A fitted model's guesses (not first-principles results):

When PtSe2 monolayer contacted by IrTe2 is calculated with ML-r2SCAN+rVV10 with HSE06 band edges (remark: this method failed a lab check), the n-type Schottky barrier height is 0.81 eV.
When amorphous SiO2/HfO2 with an oxide layer of 75% Ti and 25% P is calculated with ML-DFT (r2SCAN) (remark: a learned potential made the glass; this method failed a lab check; the HfO2 is largely crystalline), the ΔVt is -0.207 V.
We ran ML-hybrid DFT (HSE06) on Rh2InSe2 [P2_1/m] and found that its predicted bandgap energy is 0.00 eV.
When RuAsP [P-3m1] is calculated with ML-r2SCAN+rVV10, the hole effective mass m_p* is 0.48 m0.
When WSi2N4 monolayer contacted by HfN(100) is calculated with ML-r2SCAN+rVV10, the unrelaxed work of separation W_sep is 0.70 J/m^2.
When ZrSrGeO5 [P2] is calculated with ML-r2SCAN+rVV10, the bulk modulus B_0 is 103 GPa.
When the Am8Sm8O15 (10-11) surface [P3m1] is calculated with an ML model of the study of adsorption in HSE06+D4 (starting from r2SCAN's structures), the adsorption energy of hydrogen from HSE06 with the D4 dispersion correction is -1.02 eV.
We ran ML-r2SCAN+rVV10 on hafnium zirconium aluminum lanthanum oxide glass (Hf0.72Zr0.15Al0.09La0.04O1.935) (remark: a learned potential made the glass) and found that its formation energy is -3.69 eV/atom.
When the AgGe4O8 (100) surface [I4/m] is calculated with ML-DFT (r2SCAN), the surface energy σ is 0.54 J/m^2.
When BiCu2O2(PO4) [Pnma] is calculated with ML-DFT (r2SCAN), the predicted bandgap energy is 1.34 eV.
When a dilute Si impurity in Fe [Pm-3n] is calculated with ML-DFT (r2SCAN), the dissolution energy from the elemental solute is -0.96 eV.
We ran ML-r2SCAN+rVV10 on Cd5Ca5Te4Se6 [P2_1/c] and found that its bulk modulus B_0 is 43.0 GPa.
When amorphous As33Se49Te18 is calculated with an ML model of a learned potential, the mass density is 4.57 g/cm3.
We ran ML-hybrid DFT (HSE06) on reznitskyite (VMgCaO4F) and found that its clamped-ion dielectric permittivity ε(∞) is 3.03.
When a neutral O vacancy in Ti7VO16 [P2/c] (O-rich) is calculated with ML-r2SCAN+rVV10, the E_form is 3.71 eV.
When U3O6H [Cm] is calculated with ML-DFT (r2SCAN), the modulus of elasticity in shear is 63 GPa.